# Learned estimates of DFT results for real and hypothetical materials (not simulated directly)

Crystal & Symmetry & Theory & V/N [Å³/atom] \\
\hline
TcO$_3$(SeO$_2$)(LaO$_2$) & #108 & ML-r2SCAN+rVV10 & 14.7 \\